Estimates for ideal, clean interfaces

ML-predicted r2SCAN+rVV10 gives V₂O₅(001) [P2₁/m] with a Ru(0001) [P6₃/mmc] overlayer (remark: this method failed a lab check: work of separation) an interfacial work of separation of 1.3 J/m^2.
ML-predicted r2SCAN+rVV10 predicts that Pa-3 PtP2(110) on Cmcm InI(010) has an interfacial work of separation of 0.84 J/m^2.
ML-predicted r2SCAN+rVV10 gives MnPd(101) [P4/mmm] with an YGa₂(101̄1) [P6/mmm] overlayer an interfacial work of separation of 2.9 J/m^2.
ML-predicted r2SCAN+rVV10 gives Cs(111) [Im3̄m] with an Au(111) [Fm3̄m] overlayer an interfacial work of separation of 0.98 J/m^2.